Properties predicted by machine learning for known or invented materials.

Calculations on Na3Pr2YO6 in Fddd, #70 with ML-r2SCAN+rVV10 and r2SCAN yield a combined IR intensity of all vibrational modes of 7588 km/mol.